- PbSn3 [C2/m, no. 12]: ML-DFT (r2SCAN) formation energy 0.11 eV per atom
- Pb8C3ON4 [R-3m, no. 166]: ML-DFT (r2SCAN) formation energy 0.07 eV per atom
- AlZnSi16AsP [Cmmm, no. 65]: ML-DFT (r2SCAN) formation energy 0.00 eV per atom
- Ca6TiSi5O18 [C2, no. 5]: ML-r2SCAN+rVV10 formation energy -3.35 eV per atom
- Ca6Mn3RuO14 [Amm2, no. 38]: ML-r2SCAN+U formation energy -2.60 eV per atom
- BaSc2MnCdAu4S12 [P-6m2]: ML-DFT (r2SCAN) formation energy -0.94 eV per atom
- SrPtAuIn [R3m]: ML-DFT (r2SCAN) formation energy -0.74 eV per atom
- NiPt2Sn6 [P-31m, no. 162]: ML-DFT (r2SCAN) formation energy -0.28 eV per atom
- Ni5SbSe2 [I4/mmm]: ML-vdW-DF3-opt2 formation energy -0.26 eV per atom
- LuBO3 [P31, no. 144]: ML-HSEsol formation energy -3.27 eV per atom
- TlThVTe5 [Pmma, no. 51]: ML-DFT (r2SCAN) formation energy -0.79 eV per atom
- TaSnSbO6 [P312, no. 149]: ML-r2SCAN+U formation energy -2.13 eV per atom
- Ca3Cu4Al2 [C2/m]: ML-DFT (r2SCAN) formation energy -0.21 eV per atom
- Nd2Zn5Sn [Cmcm]: ML-DFT (r2SCAN) formation energy -0.51 eV per atom
- PtRuP [P4/nmm]: ML-DFT (r2SCAN) formation energy -0.55 eV per atom
- C6H16Ag2Br4N2 [P21/c, no. 14]: ML-r2SCAN+rVV10 formation energy -0.29 eV per atom